These calculated values have been blurred a little, so none is exact.

The approximate r²SCAN work of separation W_sep without relaxation for the crystalline ZrC/a-Al2O3 interface, with 7 interfacial O atoms per nm² (remark: a learned potential made the glass) is about 1.20 J/m².
Result for an In2Se3-tet/GaGeTe heterobilayer (remark: this method failed a lab check: barrier for holes), approximate r2SCAN+rVV10 with HSE06 band edges level, VBM of GaGeTe relative to In2Se3-tet: about -0.20 eV.
This section concerns a (20-21) grain boundary in Ru with O in hole 1 and O in hole 3, whose grain boundary segregation energy per defect in approximate r²SCAN is about -1.49 eV.
The approximate r2SCAN+rVV10 with HSE06 band edges CBM of PtTeSe relative to WS2 for PtTeSe on WS2 is -0.4 eV.
